formula  space group  case  method  remark  result
cubic GaAl<sub>3</sub>As<sub>4</sub>  P-43m  Cr<sub>Ga</sub> center  ML-HSE06  further charges may be stable  transition level above valence band (0/-1) 0.89 eV
Al<sub>3</sub>Sc(111)/tetragonal zirconia-type HfO<sub>2</sub>(101) stack  -  -  ML-r²SCAN+rVV10 with HSE06 band edges  -  electron barrier 1.87 eV
triclinic AgSiTe<sub>2</sub>  P-1  -  ML-HSE06  -  estimated band gap 1.36 eV
orthorhombic Gd<sub>3</sub>Y<sub>2</sub>Ti<sub>5</sub>  Cmcm  -  ML-r2SCAN  -  bulk modulus 53 GPa
Li6RhIn  Amm2  (001) surface  ML-r2SCAN  -  work function 2.91 eV
rhombohedral WSi<sub>2</sub>N<sub>4</sub>  R-3m  O<sub>N</sub> center  an ML model of the study of a defect (r²SCAN+rVV10, against HSE06's band edges)  further charges may be stable  defect's formation energy in mid-gap, under the growth that favours it 1.48 eV
monoclinic Li<sub>2</sub>Ca<sub>5</sub>Tl<sub>4</sub>Cl<sub>16</sub>  Cm  -  ML-r²SCAN+rVV10  -  estimated band gap 4.60 eV
Sr3CaTa2O9  P21/c  -  ML-r2SCAN  -  mean electron mass 1.08 m_e
Pd<sub>2</sub>Ge deposited on Ge(001)  -  -  ML-r²SCAN with HSE06 band edges  this method failed a lab check  electron barrier 0.65 eV
monolayer GaTe on MoSi2(110)  -  -  ML-r²SCAN+rVV10 with HSE06 band edges  this method failed a lab check  electron barrier 0.49 eV
GeAsSe glass (atomic ratio Ge:As:Se = 32:32:36)  -  -  ML-r²SCAN+rVV10  a learned potential made the glass  Young's modulus 28.8 GPa
tetragonal KGaO<sub>2</sub>  I-42d  temperature: 300  ML-r2SCAN  -  mean lattice thermal conductivity with one isotope of each element at 300 K by the Boltzmann equation in r2SCAN 2.27 W/(m K)
Yb4Ni2C5  Pmm2  -  ML-r2SCAN  -  shear modulus 61 GPa
Pd(001)/Zr-ended Zr<sub>2</sub>SnC(0001) stack  -  -  ML-r²SCAN+rVV10  this method failed a lab check  work of separation 5.51 J/m²
Al2Ga2AsP3  C2  (101) surface  ML-r2SCAN  -  ionization energy 5.66 eV
rhombohedral InSe(0001) covered by NaYS<sub>2</sub>(0001), lattice match 2  -  -  ML-r²SCAN+rVV10 with HSE06 band edges  -  valence offset (film less substrate) 1.02 eV
In<sub>0.625</sub>Al<sub>0.3125</sub>Ga<sub>0.0625</sub>As/ZnSe heterojunction, coherently strained to (001)-oriented GaAs  -  -  ML-HSE06 + spin-orbit coupling  this method failed a lab check  hole barrier from the first layer into the second 0.98 eV
tetragonal RhGa<sub>3</sub>  P4<sub>2</sub>/mnm  -  ML-r2SCAN  -  phonon-limited resistivity at 300 K 100 μΩ cm
tetragonal Cs<sub>2</sub>SrCl<sub>4</sub>(101) surface  I4/mmm  -  ML-r2SCAN  -  ionization energy 6.42 eV
monoclinic Mg<sub>6</sub>Ti<sub>2</sub>Ga<sub>9</sub>Si<sub>3</sub>Mo<sub>8</sub>(11-1) surface  C2/m  -  ML-r2SCAN  -  adsorption energy of CO by r2SCAN -2.33 eV
interface between crystalline HfAlN<sub>2</sub> and amorphous HfSiO<sub>4</sub>  -  -  ML-r2SCAN  a learned potential made the glass; this method failed a lab check  effective work function 3.83 eV
cubic MgTe  F-43m  Mg/Te site exchange, charge: 0  ML-r²SCAN+rVV10  -  energy to exchange two nearby atoms 7.58 eV
tetragonal Cu<sub>12</sub>Zn<sub>3</sub>Ge  P4/mmm  -  ML-r2SCAN  -  energy of formation -0.05 eV/atom
cubic Zr<sub>7</sub>Sc<sub>3</sub>CN<sub>9</sub>  P-43n  -  ML-r2SCAN  without LO-TO splitting  top optical phonon 612 cm-1
SiC<sub>0.887</sub> glass (ρ = 2.467 g/cm³)  -  -  ML-r²SCAN+rVV10  a learned potential made the glass  Young's modulus 205 GPa
RuW on amorphous HfO2  -  -  ML-r2SCAN  a learned potential made the glass; this method failed a lab check  effective work function 4.10 eV
Sr–Si–Al–O glass (20 at.% Sr, 12.1 at.% Si, 9.6 at.% Al and 58.4 at.% O)  -  -  ML-r²SCAN with HSE06's shift  a learned potential made the glass; this method failed a lab check  estimated Tauc gap 5.55 eV
orthorhombic Sr<sub>6</sub>Au<sub>5</sub>Sn  Immm  -  ML-r2SCAN  -  plasma frequency 3.66 eV
monoclinic MgCd<sub>2</sub>TeO<sub>6</sub>  P2<sub>1</sub>/c  -  ML-r2SCAN  -  bulk modulus 151 GPa
NaRhO2  R-3m  Na and Rh on each other's sites, charge: 0  ML-r2SCAN  -  energy to exchange two nearby atoms 2.76 eV
monoclinic NaErBr<sub>4</sub>(100) surface  P2/c  from the bulk band edges  ML-r²SCAN+rVV10  4f levels left out  ionization energy 7.45 eV
UFe2Pt2  I4/mmm  -  ML-r2SCAN  -  plasma frequency 3.70 eV